## melt-quenched amorphous Ge16Si35Te49
an ML model of a learned potential results
dens.: 4.40 g cm⁻³

## melt-quenched amorphous Si0.67Al0.33O1.38N0.303
an ML model of a learned potential results
dens.: 2.55 g cm⁻³

## amorphous Ge35Si10Se55
an ML model of a learned potential results
dens.: 4.24 g cm⁻³

## melt-quenched amorphous Mg0.6Si0.4O1.181N0.146
an ML model of a learned potential results
dens.: 2.78 g cm⁻³

## melt-quenched amorphous (La2O3)0.276(TiO2)0.441(Ta2O5)0.103(SiO2)0.179
an ML model of a learned potential results
dens.: 5.53 g cm⁻³

## melt-quenched amorphous Ga15Ge46S39
an ML model of a learned potential results
dens.: 3.95 g cm⁻³

## melt-quenched amorphous (Al2O3)0.416(La2O3)0.212(Ta2O5)0.142(SiO2)0.23
an ML model of a learned potential results
dens.: 4.80 g cm⁻³

## melt-quenched amorphous As25Te20Se55
an ML model of a learned potential results
dens.: 4.60 g cm⁻³

## melt-quenched amorphous Ga7Sb28Te8S57
an ML model of a learned potential results
dens.: 4.13 g cm⁻³

## melt-quenched amorphous Si0.94Sr0.06O1.534N0.271
an ML model of a learned potential results
dens.: 2.51 g cm⁻³

## amorphous Sc70S30 oxynitride with 13% N
an ML model of a learned potential results
dens.: 3.72 g cm⁻³

## amorphous Al47La40Ta13 oxide
an ML model of a learned potential results
dens.: 5.30 g cm⁻³

## amorphous Mg48Si31Al21 oxide
an ML model of a learned potential results
dens.: 2.72 g cm⁻³

## melt-quenched amorphous (SrO)0.638(SiO2)0.298(Al2O3)0.064
an ML model of a learned potential results
dens.: 3.84 g cm⁻³

## melt-quenched amorphous Ge15Se76S9
an ML model of a learned potential results
dens.: 3.82 g cm⁻³

## melt-quenched amorphous Si0.59Sc0.27La0.14O1.638N0.105
an ML model of a learned potential results
dens.: 3.34 g cm⁻³

## amorphous Ti20Al11S47Se22
an ML model of a learned potential results
dens.: 3.39 g cm⁻³

## melt-quenched amorphous (SiO2)0.98(Al2O3)0.02
an ML model of a learned potential results
dens.: 2.18 g cm⁻³

## melt-quenched amorphous Ge14Se86
an ML model of a learned potential results
dens.: 4.00 g cm⁻³

## melt-quenched amorphous (SiO2)0.824(La2O3)0.129(Al2O3)0.047
an ML model of a learned potential results
dens.: 3.19 g cm⁻³

## melt-quenched amorphous Ga27Te55Se18
an ML model of a learned potential results
dens.: 5.14 g cm⁻³

## amorphous Sb12As13Ge12Se63
an ML model of a learned potential results
dens.: 4.40 g cm⁻³

## amorphous Si83La17 oxynitride with 21% N
an ML model of a learned potential results
dens.: 3.21 g cm⁻³

## melt-quenched amorphous Ge13Si7Se50S30
an ML model of a learned potential results
dens.: 3.15 g cm⁻³